This document contains no calculations or measurements, only machine-learned estimates of what each named method would give. Some random noise has been added.

With exchange and correlation described by ML-estimated HSE06, the total complex binding energy (summed formation energies of the neutral constituents minus that of the neutral cluster) for the dopant-decorated vacancy Be2BiV in germanium is about 3.2 eV.
The short answer is that the ML-estimated HSE06 binding energy (drop in energy from two distant neutral defects to one neutral pair) for the 1NN complex of an empty O lattice site with S occupying one O site in crystalline InGaZnO4, with Ga and Zn ordered in rows is 0.6 eV.
Turning to a defect pair in silicon with Ag at an interstitial site next to P substituting for Si (remark: all defects neutral), the ML-estimated HSE06 defect-pair binding energy amounts to about 0.5 eV.
Checked the ML-estimated HSE06 defect-pair binding energy (all species neutral, positive for attraction) for the nearest-neighbour pair of the P_Se substitutional defect and one P atom in place of a host Se atom in monolayer MoSe2 and got 0.8 eV.
For the interfacial work of separation of the Ir(111)/OsB2(210) (ruthenium diboride structure) boundary decorated with 0.42 ML of C (remark: this method has passed no lab check, and failed one on pairs that react), ML-estimated r2SCAN+rVV10 yields 3.0 J/m2.
Going by ML-estimated r2SCAN, the segregation energy (negative when the best interface site is more stable than a site inside the semiconductor) for Ga on a host lattice site at the interface between ScSi (CrB type) and SiGe(001) (remark: an idealized interface) should be -0.6 eV.
The relaxed work of separation (impurity left on the energetically preferred surface) for the Al3Sc(111)/anti-CdI2-type Ta2C(0001) stack with Mn impurities at 1.1e15 cm⁻² between the layers (remark: not checked against measurements), according to ML-estimated r2SCAN, is 3.7 J/m2.
In ML-estimated HSE06, the binding energy associated with the Ti interstitial adjacent to a single Nb interstitial in tetragonal SrTiO3 (remark: all defects neutral) is 1.35 eV.
The ML-estimated HSE06 result for the neutral-pair binding energy (positive when the pair is more stable than its separate neutral parts) of Bi at a site normally held by O and an extra W atom between lattice sites in adjacent positions in the monoclinic ZrO2 lattice is 2.6 eV.
[ML-estimated r2SCAN] The relaxed adhesion energy (work per area to split the interface, minimized over which surface keeps the impurity) for Ru(0001) in contact with BiOCl(001) (matlockite structure) across an interface containing C impurities at 7.9e14 cm⁻² (remark: not checked against measurements) is about 0.0 J/m2.
For the pair binding energy of 3C-SiC with substitutional S on the C site sitting right next to a single N interstitial (remark: all defects neutral), ML-estimated HSE06 yields 1.8 eV.
This section concerns the Cu_i defect bound to a single In4V defect in Ge (remark: all defects neutral), whose incremental interstitial binding energy in ML-estimated HSE06 is 1.5 eV.
Checked the ML-estimated HSE06 neutral-state binding energy for a pair of adjacent defects in Ge comprising Br occupying one Ge site and one Co atom in place of a host Ge atom and got 1.4 eV.
The value we adopt for the ML-estimated HSE06 neutral-pair binding energy (positive when the pair is more stable than its separate neutral parts) of a substitutional Sn atom as a nearest neighbour of substitutional La on the Ge site in germanium is 0.7 eV.
At the ML-estimated HSE06 level, the pair dissociation energy (energy needed to split the neutral pair into isolated neutral defects) for SiGe with Cr at an interstitial site sitting right next to one H atom in place of a host Ge atom is 2.6 eV.
Evaluating the pairwise binding energy for a complex of the Li-on-B substitution and an interstitial Nb atom at nearest-neighbour separation in BAs (F-43m) (remark: all defects neutral) with ML-estimated HSE06 gives about 2.61 eV.
